# Output of a DFT surrogate for possibly hypothetical materials (not calculations)

## Ni2PbO3 in Cmc21, No. 36
ML-r2SCAN results
high-frequency dielectric constant ε_∞ (r2SCAN): 6.5

## GaAs0.125P0.625Sb0.25/GaAs0.9375P0.0625 interface (substrate: InAs(001))
ML-HSE06 + SOC results
remark: this method failed a lab check
barrier height for holes going from the first layer to the second layer: 0.1 eV

## La3YSe6 in P21/c, No. 14
ML-r2SCAN+rVV10 results
m_h: 0.8 m0

## YInO3 in R-3, No. 148, hydrogen in an interstitial position (H_i)
an ML model of the study of a defect (r2SCAN+rVV10, against HSE06's band edges) results
remark: further charges may be stable
defect formation enthalpy at mid-gap E_F under the growth conditions most favourable to the defect: 0.4 eV